Surrogate-model predictions for materials that may not exist (not calculations)

We ran ML-r²SCAN+rVV10 on the (102) surface of SnLiNaTe2 (P-1) and found that its ionisation energy is 4.53 eV.
We ran ML-DFT (r2SCAN) on the (0001) surface of WCrFeO6 (P312) and found that its ionisation energy is 6.22 eV.
When the (100) surface of LaK2SbS4 (C2) is calculated with ML-r²SCAN+rVV10, the ionisation energy is 4.53 eV.
We ran ML-DFT (r2SCAN) on the (110) surface of K2SiS4 (C2/c) and found that its ionisation energy is 4.79 eV.
We ran ML-r²SCAN+rVV10 on the (010) surface of Cd2RbK3Cs4P4 (P-1) and found that its ionisation energy is 1.82 eV.
We ran ML-r²SCAN+rVV10 on the (101) surface of VFeNaS3 (P2_1/m) and found that its ionisation energy is 4.58 eV.
We ran ML-r²SCAN+rVV10 on the (001) surface of YSBr (Pmmn) and found that its ionisation energy is 7.21 eV.
We ran ML-DFT (r2SCAN) on the (101) surface of CdTe2 (Pnnm) and found that its ionisation energy is 4.95 eV.
We ran ML-r²SCAN+rVV10 on the (10-11) surface of CaAl2Sb2 (R-3m) and found that its ionisation energy is 3.75 eV.
We ran ML-DFT (r2SCAN) on the (10-10) surface of Sr3InN3 (P63/m) and found that its ionisation energy is 3.23 eV.
When the (201) surface of Co2Mn3Ba2B6P4O26 (P4/m) is calculated with ML-DFT (r2SCAN), the ionisation energy is 4.68 eV.
When the (10-1) surface of TlInCr2O8·2H2O (C2/m) is calculated with ML-DFT (r2SCAN), the ionisation energy is 7.22 eV.
When the (100) surface of Mg2SiO4 (Pnma) is calculated with ML-DFT (r2SCAN), the ionisation energy is 5.71 eV.
When the (100) surface of PbTm2O4 (Pnma) is calculated with ML-DFT (r2SCAN) (remark: 4f levels left out), the ionisation energy is 4.89 eV.
We ran ML-DFT (r2SCAN) on the (112) surface of CdTl2CsF5 (Immm) and found that its ionisation energy is 6.15 eV.
We ran ML-DFT (r2SCAN) on the (011) surface of TaO5P (Pnma) and found that its ionisation energy is 8.73 eV.
When the (100) surface of MgSi2B12 (Pbam) is calculated with ML-DFT (r2SCAN), the ionisation energy is 4.34 eV.
When the (110) surface of CaSi2O5 (P-1) is calculated with ML-DFT (r2SCAN), the ionisation energy is 6.83 eV.
We ran ML-DFT (r2SCAN) on the (111) surface of NbTa3Mg2O12 (Amm2) and found that its ionisation energy is 7.28 eV.
When the (031) surface of ZnBa8N6 (C222) is calculated with ML-DFT (r2SCAN), the ionisation energy is 1.79 eV.
We ran ML-DFT (r2SCAN) on the (100) surface of Ac2S3 (Pnma) and found that its ionisation energy is 6.06 eV.
We ran ML-DFT (r2SCAN) on the (001) surface of B2Po2O7 (C2/m) and found that its ionisation energy is 5.24 eV.
When the (100) surface of GeClF (P2_13) is calculated with ML-DFT (r2SCAN), the ionisation energy is 6.93 eV.
When the (100) surface of MgPbO3 (Pm-3m) is calculated with ML-DFT (r2SCAN), the ionisation energy is 6.52 eV.
We ran ML-DFT (r2SCAN) on the (111) surface of ReSm2O5 (P4/n) (remark: 4f levels left out) and found that its ionisation energy is 4.76 eV.
We ran ML-DFT (r2SCAN) on the (010) surface of Pd2InAgO6 (C2) and found that its ionisation energy is 5.74 eV.
We ran ML-DFT (r2SCAN) on the (20-21) surface of InBaLiNaKTe3 (P3m1) and found that its ionisation energy is 3.86 eV.
We ran ML-DFT (r2SCAN) on the (01-12) surface of BaLaAlHfO6 (R3) and found that its ionisation energy is 4.87 eV.
When the (010) surface of BiAl2BO6 (Pnma) is calculated with ML-DFT (r2SCAN), the ionisation energy is 6.01 eV.
We ran ML-r²SCAN+rVV10 on the (110) surface of InRb2NTe (Pbcm) and found that its ionisation energy is 2.85 eV.
We ran ML-DFT (r2SCAN) on the (10-2) surface of Sr4Sc2Sn3SiN10 (P21) and found that its ionisation energy is 3.54 eV.
We ran ML-DFT (r2SCAN) on the (101) surface of Ni4TiHf3Ge4 (I-42m) and found that its ionisation energy is 4.15 eV.